# Values estimated by a neural network (not calculations)

compound & space group & theory & frequency ω of the strongest infrared-active mode [cm⁻¹] \\
\hline
Cd4Se5Zn & I-4, tetragonal & ML-r²SCAN+rVV10 and r²SCAN & 178 \\
CoO14S2Sb2Te2 & P-1, triclinic & ML-r²SCAN+U and HSE06 & 1008 \\